Estimates for ideal, clean interfaces

When P2_1/c Ca3WO6(010)/Cmc2_1 Sr2Nb2O7(010) is calculated with surrogate r²SCAN+rVV10, the interfacial work of separation is 1.21 J/m^2.

When P6_3/mmc Mo2GaC(10-12)/P2_1/m MoTe2(001) is calculated with surrogate r²SCAN+rVV10, the interfacial work of separation is 1.2 J/m^2.

We ran surrogate r²SCAN+rVV10 on P4/nmm PaAs2(001)/I4/mmm Ba4As2O(001) (remark: this method failed a lab check: work of separation) and found that its interfacial work of separation is 0.61 J/m^2.

When P4/mmm CoPt(001)/Fm-3m AgCl(100) is calculated with surrogate r²SCAN+rVV10 (remark: this method failed a lab check: work of separation), the interfacial work of separation is 1.34 J/m^2.

When P-3m1 TiSe2(0001)/Fm-3m ThN(111) is calculated with surrogate r²SCAN+rVV10, the interfacial work of separation is 3.01 J/m^2.

When P6_3/mmc Mg(0001)/Pm-3m AuZn(110) is calculated with surrogate r²SCAN+rVV10, the interfacial work of separation is 2.02 J/m^2.

We ran surrogate r²SCAN+rVV10 on Pm-3m TiRe(100)/P4_2/mnm GeO2(100) (remark: this method failed a lab check: work of separation) and found that its interfacial work of separation is 2.78 J/m^2.

We ran surrogate r²SCAN+rVV10 on P213 PtAl(110) on P42/nmc Nb4O5(100) and found that its interfacial work of separation is 4.12 J/m^2.

We ran surrogate r²SCAN+rVV10 on Pm-3m HoMg(100)/P6_3/mmc MoS2(0001) (remark: this method failed a lab check: work of separation) and found that its interfacial work of separation is 1.82 J/m^2.

When Fd-3m YRh2(111)/P6_3/mmc Re(0001) is calculated with surrogate r²SCAN+rVV10, the interfacial work of separation is 3.89 J/m^2.

When C2/m Ni3Sn4(100)/Pna2_1 ZnGeN2(010) is calculated with surrogate r²SCAN+rVV10 (remark: this method failed a lab check: work of separation), the interfacial work of separation is 2.17 J/m^2.

When Cmc2_1 WP2(010)/Pna2_1 MgSiN2(100) is calculated with surrogate r²SCAN+rVV10 (remark: this method failed a lab check: work of separation), the interfacial work of separation is 1.69 J/m^2.

When a Sr(001)/B-terminated aluminium diboride-type AlB2(0001) stack is calculated with surrogate r²SCAN+rVV10 (remark: this method has passed no lab check, and failed one on pairs that react), the interfacial work of separation is 2.42 J/m^2.

We ran surrogate r²SCAN+rVV10 on P4_2/n Nb3Si(100)/Fd-3m YNi2(100) and found that its interfacial work of separation is 3.85 J/m^2.

We ran surrogate r²SCAN+rVV10 on Pmmn Ag3Sn(100)/Fd-3m Fe3O4(111) and found that its interfacial work of separation is 1.96 J/m^2.

We ran surrogate r²SCAN+rVV10 on Pnma LaYO3(001)/Fm-3m Cs2GeF6(110) and found that its interfacial work of separation is 0.57 J/m^2.